Rough figures, taken from calculations and perturbed at random.

At the approximate r²SCAN level, the relative solute energy in bulk Si₀.₅Ge₀.₅ (solute in bulk Si taken as zero) for Tl substituting for Ge or Si at the Si₀.₅Ge₀.₅/Si(001) heterointerface (sheet concentration of 1.69×10¹⁴ atoms/cm²) (remark: the alloy is an ordered stand-in) is about -0.24 eV.
Note on Sn_Ga or Sn_In at the In₀.₅Ga₀.₅As/InP(001) interface (sheet concentration of 1.43×10¹⁴ atoms/cm²): partition energy E_part (in In₀.₅Ga₀.₅As − in InP) with approximate r²SCAN is -0.20 eV.
Next is S substituting for Ge or Si at the Si₀.₇₅Ge₀.₂₅/Si(001) heterointerface (sheet concentration of 1.69×10¹⁴ atoms/cm²) (remark: the alloy is an ordered stand-in), where approximate r²SCAN puts the relative solute energy in bulk Si₀.₇₅Ge₀.₂₅ (solute in bulk Si taken as zero) at 0.0 eV.
Evaluating the partition energy E_part (in Al₀.₂₅Ga₀.₇₅N − in GaN) for S in place of N at the interface of Al0.25Ga0.75N on GaN(0001) (2.85×10¹⁴ per cm²) with approximate HSE06 gives about 0.13 eV.
For the relative solute energy in bulk Si₀.₅Ge₀.₅ (solute in bulk Si taken as zero) for Mg substituting for Ge or Si at the Si₀.₅Ge₀.₅/Si(001) heterointerface (sheet concentration of 1.69×10¹⁴ atoms/cm²) (remark: the alloy is an ordered stand-in), the approximate HSE06 value is -0.58 eV.
Turning to the O-on-As substitutional defect at the interface of Al₀.₅Ga₀.₅As on (001)-oriented GaAs (sheet concentration of 1.56×10¹⁴ atoms/cm²), the approximate r²SCAN partition energy E_part (in Al₀.₅Ga₀.₅As − in GaAs) amounts to about -1.04 eV.
Note that the approximate r²SCAN energy of transfer from bulk Si₀.₇₅Ge₀.₂₅ to bulk silicon for substitutional N on Ge or Si sites at the Si/Si₀.₇₅Ge₀.₂₅(001) heterointerface (sheet concentration of 1.66×10¹⁴ atoms/cm²) (remark: another sort of site lies lower; the alloy is an ordered stand-in; a nearly equal site gives another shift) is about 0.1 eV.
The approximate HSE06 result for the relative solute energy in bulk Si₀.₅Ge₀.₅ (solute in bulk Si taken as zero) of Bi substituting for Ge or Si at the Si₀.₅Ge₀.₅/Si(111) heterointerface (sheet concentration of 1.95×10¹⁴ atoms/cm²) (remark: the alloy is an ordered stand-in) is 0.08 eV.
Checked the approximate HSE06 partitioning energy (bulk Ge minus bulk Si) for Sn in place of Ge or Si at the interface of Ge on Si(111) (1.95×10¹⁴ per cm²) and got -0.1 eV.
The partitioning energy (bulk Ge minus bulk Si) that approximate HSE06 assigns to Bi in place of Ge or Si at the interface of Ge on Si(001) (1.69×10¹⁴ per cm²) is about 0.03 eV.
In the case of P replacing Ge or Si at the interface between Ge and the Si(111) substrate (sheet concentration of 1.95×10¹⁴ atoms/cm²), the partitioning energy (bulk Ge minus bulk Si) from approximate r²SCAN is about 0.3 eV.
System: the As-on-N substitutional defect at the interface of Al₀.₂₅Ga₀.₇₅N on (0001)-oriented GaN (sheet concentration of 2.85×10¹⁴ atoms/cm²); functional: approximate HSE06; partition energy E_part (in Al₀.₂₅Ga₀.₇₅N − in GaN): 0.35 eV.
Estimated partition energy E_part (in In₀.₅Ga₀.₅P − in GaAs) for Sn_Ga or Sn_In at the In₀.₅Ga₀.₅P/GaAs(001) interface (sheet concentration of 1.56×10¹⁴ atoms/cm²) (approximate r²SCAN): 0.1 eV.
